Estimates, from a fitted model

compound | ML-estimated electrical resistivity ρ [microhm-centimetres]
Pr3CoSi (Pm-3m) | 220
Zr4Pd1.7Cu0.3O | 312
Sc3Ag4Ge4 | 51
Nb4Pd0.14Si0.85B0.15Sb2 | 113
TlNi1.9Ga0.1Se2 | 89
AlGeIr | 123
NdDyTaNbC4 (Fm-3m) | 80
NPbSr3 (Pm-3m) | 436
Rh6W6C | 54
ZnCo2As2 | 59
ZrRh2Ge | 144
LuSn2Pd2 | 38.1
K0.9Ba0.1 | 16.6
Dy4Ti2InGe4 | 119
YB8.4Ga3.6 | 24.4
EuMg2Pd2 | 23.2
NdGePd3 | 80
HoCd | 41.0
SmSiAu3 | 45.8
Pt12In4Ni21 | 19.1
Sm4Mn2Ga4Co2Pb | 165
TbGaPt3 | 51
Ba3TlNi | 208
Ti3.9616Zr0.9904Si2.88Al0.168 (P63/mcm) | 67